formula	space group	case	functional	energy of formation [eV]
triclinic FeLa4Ge	P-1	neutral missing Fe atom, Fe-rich conditions	ML-r2SCAN	0.34
orthorhombic Ni5TiO10La2	Pnma	neutral missing O atom, O-rich conditions	ML-r2SCAN+U	4.61
tetragonal MnCu2SiTe4	I-42m	neutral missing Te atom, Te-rich conditions	ML-r2SCAN	2.50
Rb2Ba2O	P63/mmc	neutral O vacancy, O-rich	ML-r2SCAN	5.51